Sn3Te2Se (121) in Pnma, No. 62 / ML-DFT (r2SCAN) / VBM depth below vacuum 4.64 eV
amorphous Ba12Se19Te69 / ML-r²SCAN+rVV10 (remark: a learned potential made the glass) / mass per unit volume 5.53 g/cm3
LaAl0.25Y0.75O3/PbSnO3 on Sr0.5Ca0.5ZrO3(001) / an ML model of a dielectric-dependent hybrid + SOC (remark: this method failed a lab check) / valence band offset of LaAl0.25Y0.75O3 with respect to PbSnO3 -0.54 eV
sodium tantalate–Ba0.5Sr0.5TiO3 heterointerface (substrate: AgNbO3(001)) / an ML model of a dielectric-dependent hybrid + SOC (remark: this method failed a lab check) / conduction band offset of Ba0.5Sr0.5TiO3 with respect to NaTaO3 -0.47 eV